# Output of a DFT surrogate for real and hypothetical materials

Formula; Space group; Case; Method; Remark; Result
CuYF5; C2/c; -; ML-r²SCAN+rVV10 and HSE06; -; ε_s 6.8
Cu5O4F; P-1; -; ML-r²SCAN; -; E_f -0.81 eV/atom
Cmcm SrSn(111) on P63/mcm Nb5N6(0001); -; -; ML-r²SCAN+rVV10; this method failed a lab check; ideal work of separation 1.70 J/m2
zirconium; P63/mmc; isolated W impurity; ML-r²SCAN; -; enthalpy of dissolution of the solute from its elemental form 1.41 eV
BaLaSbO5; Pnma; (111)-oriented surface; an ML model of the study of adsorption in HSE06 (starting from r²SCAN's structures); -; HSE06 adsorption energy of OH 0.74 eV
magnesium monoxide; -; Li_Mg, in the growth that favours it most; ML-r²SCAN with HSE06 band edges; further charges may be stable; ΔH_f (E_F = E_VBM + E_g/2) -0.83 eV
EuZnPb; P63mc; (10-10) surface; ML-r²SCAN; -; E_vac − E_F 2.41 eV
K impurity in HCP Co at T = 650 K; -; -; ML-r²SCAN; -; ΔG_seg at grain boundaries -1.74 eV